Compound & Method & Remark & Formation energy [eV atom⁻¹] \\
\hline
amorphous Nb$_{0.48}$B$_{0.42}$O$_{0.1}$ (2.482 g/cc) & ML-r²SCAN+rVV10 & a learned potential made the glass & -0.49 \\
amorphous Ba85Al8In7 oxide & ML-r²SCAN+rVV10 & a learned potential made the glass & -2.80 \\
amorphous Si$_{0.63}$Al$_{0.24}$Ba$_{0.13}$O$_{1.75}$ & ML-r²SCAN+rVV10 & a learned potential made the glass & -3.10 \\
amorphous Bi$_{0.33}$Ge$_{0.22}$As$_{0.25}$S$_{0.2}$ & ML-r²SCAN+rVV10 & a learned potential made the glass & -0.05 \\
amorphous Ta$_{0.59}$Mg$_{0.41}$O$_{1.89}$ & ML-r²SCAN+rVV10 & a learned potential made the glass & -3.04 \\
Cu$_{0.47}$Co$_{0.35}$Ta$_{0.18}$ glass & ML-DFT-r2SCAN & a learned potential made the glass & 0.12 \\
amorphous Si26Hf11Te58As5 & ML-r²SCAN+rVV10 & a learned potential made the glass & -0.16 \\
Ni$_{0.82}$Co$_{0.18}$ glass & ML-DFT-r2SCAN & a learned potential made the glass & 0.10 \\
amorphous Ba$_{0.35}$C$_{0.61}$H$_{0.04}$ (1.862 g/cc) & ML-r²SCAN+rVV10 & a learned potential made the glass & -0.31 \\
amorphous Zr$_{0.52}$Ba$_{0.26}$Hf$_{0.22}$O$_{1.74}$ & ML-r²SCAN+rVV10 & a learned potential made the glass & -3.61 \\
Fe$_{0.53}$W$_{0.16}$B$_{0.31}$ glass & ML-DFT-r2SCAN & a learned potential made the glass & 0.05 \\
Sn$_{0.48}$Cu$_{0.44}$Al$_{0.08}$ glass & ML-DFT-r2SCAN & a learned potential made the glass & 0.14 \\